A fitted model's guesses for possibly hypothetical materials (not simulated directly).

Compound; Symmetry; Functional; Band gap pressure coefficient [meV/GPa]
orthorhombic Sr3InP3; No. 62; ML-r²SCAN+rVV10; -32
tetragonal Ag2CaO4; No. 88; ML-r²SCAN; 13